Formula & Symmetry & System & Method & Remark & Result \\
\hline
Co2Cu6Ge2Os3 & P2/m & - & ML-DFT-r2SCAN & - & bulk resistivity at room temperature 29 μΩ cm \\
Sn8Pb & I4/mmm & (411) surface & ML-DFT-r2SCAN & - & vacuum work function 4.1 eV \\
Mg2Al2Sn7Te7O12 & P4/nmm & temperature: 300 & ML-r²SCAN+rVV10 & - & isotopically pure average lattice thermal conductivity at 300 K (r2SCAN, BTE) 4 W m-1 K-1 \\
CuAl on top of HfO$_{2}$ & - & - & ML-DFT-r2SCAN & a learned potential made the glass; this method failed a lab check & effective workfunction Φ$_{eff}$ 3.6 eV \\
NiIn2 & Cmcm & - & ML-r²SCAN, quasi-harmonic to first order & - & r²SCAN orientation-averaged coefficient of linear thermal expansion at 300 K 17 10⁻⁶/K \\
La$_{3}$AsTe$_{3}$ & P2$_{1}$/m, #11 & - & ML-r²SCAN+rVV10 & - & CBM effective mass 0.4 m_e \\
interface of β-(Al$_{x}$In$_{1-x}$)$_{2}$O$_{3}$ (x = 0.75) with β-Al$_{x}$In$_{1-x}$GaO$_{3}$ (x = 0.75) on a (001) β-AlGaO$_{3}$ substrate & - & - & an ML model of a dielectric-dependent hybrid+SOC & this method failed a lab check & CBO (second layer relative to the first layer) -0.3 eV \\
Hf & P63/mmc & dilute Mg solute & ML-DFT-r2SCAN & - & E$_{sol}$ relative to the pure solute element 0.4 eV \\